Rough figures, taken from calculations and perturbed at random

The carbon-copper pair (C$_\text{O}$–Cu$_\text{i}$) in baddeleyite-type HfO$_2$ was studied in approximate hybrid DFT (HSE06) (remark: the host may rearrange around C_O–Cu_i(+4); a level of C_O–Cu_i may be missing), where its (4+/0) charge transition level above the VBM equals 2.78 eV.